Output of a DFT surrogate for materials that may not exist (not first-principles results)

Q: What does ML-r2SCAN+rVV10 give for AgAuFr2I6 (I4/mmm)?
A: The hole mass (in the ab plane) is 0.25 m_e.

Q: What does ML-r2SCAN+rVV10 give for ordered Ba0.75Ca0.25O (P4/mmm)?
A: The hole mass (in the ab plane) is 1.1 m_e.